Calculated results with some random noise added

According to approximate r2SCAN, interstitial tin diffusion in AlN (space group P63mc) (wurtzite, charge +4) (remark: r2SCAN's barrier changed by -0.40 eV from the smaller supercell to the larger, so it may not be converged in the cell's size; In r2SCAN a form with the displaced host atom further from the guest, or the host further rearranged, lies up to 0.5 eV below the lowest compact form) has an activation energy for migration (within the (0 0 1) plane) of 2.93 eV.
At the approximate HSE06 level, the Si_Hf-Ta_Hf complex in HfO2 (space group Pca21) (remark: the host may rearrange around Si_Hf–Ta_Hf(+3)) shows a binding energy of the pair in charge state +3 of 0.03 eV.
At the approximate HSE06 level, a N_O substitution beside Al replacing a Si atom in HfSiO4 (space group I41/amd) (remark: the host may rearrange around Al_Si–N_O(+2)) shows a +2/-1 level relative to the VBM of 1.99 eV.
At the approximate HSE06 level, a C atom occupying an O site next to W on the In site in c-In2O3 (remark: a level of C_O–W_In may be missing) shows a binding energy for E_F pinned at the conduction band's bottom of 2.51 eV.
According to approximate r2SCAN, migration of interstitial F in LiTaO3 (space group R3c) (rhombohedral, charge +1) (remark: The r2SCAN search in 80 sites also met a path whose top is at only about 2.2 eV; At the highest saddle the closed shell isn't the lowest electronic state) has a rate-limiting migration barrier (in all three dimensions) of 1.93 eV.
At the approximate HSE06 level, a complex of a carbon atom occupying an oxygen site and hafnium in place of one aluminum atom in alpha-Al2O3 (space group R-3c) shows a binding energy (positive if they attract) (C_O(-2) + Hf_Al(+1) → C_O–Hf_Al(-1)) of 2.05 eV.
At the approximate HSE06 level, Li on Zn's site next to N on O's site in wurtzite ZnO (space group P63mc) (remark: the host may rearrange around Li_Zn–N_O(+2); Li_Zn probably holds its hole too weakly here; the host may rearrange around N_O(+3)) shows a pair binding energy (Li_Zn(-1) + N_O(+3) → Li_Zn–N_O(+2)) of 2.43 eV.
According to approximate HSE06, a complex of Ta at a site normally held by Hf and one Y atom in place of a host Zr atom at nearest-neighbour separation in HfZrO4 (space group Pc) (an ordered alloy) (remark: some electrons of Ta_Hf–Y_Zr(-5) may be the host's own; Ta_Hf–Y_Zr(-5) may not be converged; some electrons of Ta_Hf(-4) may be the host's own) has a binding energy of the pair in charge state -5 of -0.37 eV.
At the approximate HSE06 level, one F atom in place of a host O atom and Mg on the Zn sublattice side by side in crystalline InGaZnO4, with Ga and Zn ordered in rows shows a E_B (neutral) of -0.49 eV.
According to approximate r2SCAN, the interstitial Ca atom [+2] in Cu2O (cuprite) has a migration barrier (in all three dimensions) of 0.32 eV.
According to approximate HSE06, Sc substituting for Zr paired with a F atom at an interstitial site in monoclinic ZrO2 (space group P21/c) (remark: Sc_Zr–F_i can rearrange into a lower defect; F_i can rearrange into a lower defect) has a pair binding energy at total charge -2 of -0.08 eV.
According to approximate HSE06, Zn replacing a Si atom beside a C atom occupying a Si site in diamond cubic Si has a thermodynamic 0/-1 level above the valence band of 0.79 eV.